Estimated by a model fitted to DFT

[ML-estimated hybrid DFT (HSE06)] monoclinic HfO2 (P21/c), As on O's site next to Sn on Hf's site: binding energy (positive means attraction) for EF at midgap = 0.73 eV
[ML-hybrid DFT (HSE06)] 4H-silicon carbide (P6_3mc, #186), pair made of a Mg substitutional on Si and interstitial vanadium: binding energy (positive means attraction) for EF at the VBM = 1.58 eV